Surrogate-model predictions

[ML-predicted r2SCAN+rVV10] film of TiAl₃(001) on LaMg₂(100): work of separation = 2.31 J/m²
[ML-predicted r2SCAN+rVV10] film of hexagonal NbN(101̄0) on V₃Sb(110): work of separation = 4.1 J/m²
[ML-predicted r2SCAN+rVV10] film of Si₂N₂O(110) on MgO₂H₂(0001): work of separation = 1.9 J/m²
[ML-predicted r2SCAN+rVV10] film of Co₂Si(001) on GaF₃(101̄4) (remark: this method failed a lab check: work of separation): work of separation = 1.1 J/m²
[ML-predicted r2SCAN+rVV10] film of cubic LaAlO₃(110) on GdGaO₃(001): work of separation = 3.56 J/m²
[ML-predicted r2SCAN+rVV10] film of cubic CuI(110) on YAlO₃(001): work of separation = 0.59 J/m²
[ML-predicted r2SCAN+rVV10] film of Ru(0001) on K₂PdCl₄(001) (remark: this method failed a lab check: work of separation): work of separation = 0.32 J/m²
[ML-predicted r2SCAN+rVV10] Pm-3m TiTc(110) on P63/mmc Nb2AlC(0001): work of separation = 5.38 J/m²
[ML-predicted r2SCAN+rVV10] film of CuAl(001) on SrS₂(001) (remark: this method failed a lab check: work of separation): work of separation = 1.97 J/m²
[ML-predicted r2SCAN+rVV10] film of RuGe(110) on GaP(110): work of separation = 1.59 J/m²
[ML-predicted r2SCAN+rVV10] film of BaTe₂(101) on TbPO₄(100): work of separation = 0.69 J/m²
[ML-predicted r2SCAN+rVV10] I41/amd YSi2(103) on Fm-3m Rh(100): work of separation = 5.22 J/m²
[ML-predicted r2SCAN+rVV10] Fm-3m SnTe(100) on R-3m YOF(0001): work of separation = 0.28 J/m²
[ML-predicted r2SCAN+rVV10] P6/mmm AlB2(10-12) on Pm-3m TbHg(110): work of separation = 2.63 J/m²
[ML-predicted r2SCAN+rVV10] film of Ti₆O(101̄0) on CaTi₂O₄(010): work of separation = 2.8 J/m²
[ML-predicted r2SCAN+rVV10] film of KErTe₂(112̄0) on ε-GaSe(0001): work of separation = 0.25 J/m²